Estimated by a model fitted to DFT

| Compound | Method | Remark | Work of separation [J m-2] |
|---|---|---|---|
| Co₂FeAl(110) (Fm3̄m)/LaPd₃(110) (Pm3̄m) | ML-estimated r²SCAN+rVV10 | - | 3.7 |
| YbIn(100) (Pm3̄m)/CsCl(100) (Pm3̄m) | ML-estimated r²SCAN+rVV10 | this method failed a lab check: work of separation | 0.6 |
| V₃Ge(110) (Pm3̄n)/LuIr₂(110) (Fd3̄m) | ML-estimated r²SCAN+rVV10 | - | 5.7 |
| W₅Si₃(100) (I4/mcm)/W(100) (Pm3̄n) | ML-estimated r²SCAN+rVV10 | - | 4.8 |
| Ir(111) (Fm3̄m)/Na(111) (Im3̄m) | ML-estimated r²SCAN+rVV10 | - | 2 |
| Bi₂SiO₅(110) (Cmc2₁)/NaCl(100) (Fm3̄m) | ML-estimated r²SCAN+rVV10 | - | 0.2 |
| Hf₂Si(101) (I4/mcm)/Pd₅B₂(100) (C2/c) | ML-estimated r²SCAN+rVV10 | - | 4.3 |
| Pnnm FeSe2(010) on I4/mmm Sr4P2O(001) | ML-estimated r²SCAN+rVV10 | - | 0.9 |
| Pd₃Te₂(110) (Cmcm)/Zr₂Ni(101) (I4/mcm) | ML-estimated r²SCAN+rVV10 | - | 3.9 |
| Rh(100) (Fm3̄m)/TaTe₄(110) (P4/mcc) | ML-estimated r²SCAN+rVV10 | - | 2.3 |
| K₂Se₃(110) (Cmc2₁)/RbTmS₂(101̄4) (R3̄m) | ML-estimated r²SCAN+rVV10 | - | 0.3 |
| TaN(100) (Fm3̄m)/Li₂AgSb(100) (F4̄3m) | ML-estimated r²SCAN+rVV10 | this method failed a lab check: work of separation | 1.2 |
| IrO₂(110) (P4₂/mnm)/WC(101̄0) (P6̄m2) | ML-estimated r²SCAN+rVV10 | - | 2.4 |
| NbN(101̄1) (P6̄m2)/LaPb₃(110) (Pm3̄m) | ML-estimated r²SCAN+rVV10 | - | 2.2 |
| NiSb(101̄1) (P6₃/mmc)/PbF₂(111) (Fm3̄m) | ML-estimated r²SCAN+rVV10 | this method failed a lab check: work of separation | 0.8 |